Properties predicted by machine learning for possibly hypothetical materials (not calculations):

Q: What does ML-r2SCAN give for triclinic Ca3Fe3As5Sb (P-1, #2)?
A: The formation energy is -0.68 eV/atom.

Q: What does ML-r2SCAN give for amorphous SiO2/HfO2 with a dipole layer of Ho oxide (remark: a learned potential made the glass; this method failed a lab check; the HfO2 is largely crystalline)?
A: The threshold shift is -0.340 V.

Task: estimate the ML-r2SCAN result for CsScGa2O4 (P1) (remark: without LO-TO splitting).
Answer: highest zone-center phonon frequency 768 cm-1

Q: What does ML-r2SCAN give for a-SiO2/a-HfO2 (oxide layer: 75% W + 25% Eu) (remark: a learned potential made the glass; this method failed a lab check; the HfO2 is largely crystalline)?
A: The threshold shift is -0.247 V.

Task: estimate the ML-r²SCAN+rVV10 with HSE06 band edges result for Cu3Au(111) on HfGeO4(001) (scheelite structure).
Answer: electron barrier 1.84 eV

Task: estimate the ML-r²SCAN+rVV10 with HSE06 band edges result for orthorhombic Pd3Te2 (010) on orthorhombic Gd3GaO6 (110) (remark: this method failed a lab check; 4f levels left out).
Answer: electron barrier 2.70 eV

Task: estimate the ML-r²SCAN+rVV10 with HSE06 band edges result for Tl (0001)/BeAl2O4 (101).
Answer: electron barrier 4.35 eV

Q: What does ML-r²SCAN+rVV10 give for amorphous Ga40Se16Zr44 (remark: a learned potential made the glass)?
A: The density is 6.37 g/cm³.

Q: What does ML-r2SCAN give for tetragonal BaPdAgSb2 (I-4m2, #119)?
A: The phonon-limited resistivity at 300 K is 29.5 μΩ cm.

Q: What does an ML model of a dielectric-dependent hybrid+SOC give for the interface of SrTi0.75Ge0.25O3 with BiInO3, pseudomorphic on BiInO3(001) (remark: this method failed a lab check)?
A: The electron barrier from the first layer into the second is 0.51 eV.

Task: estimate the ML-r2SCAN result for tetragonal Sr2Pd4ZnAs3 (P-4m2, #115).
Answer: bulk modulus 95 GPa

Task: estimate the ML-r²SCAN with HSE06 band edges result for Hf in contact with F-terminated diamond (001) (remark: this method failed a lab check).
Answer: electron barrier 0.68 eV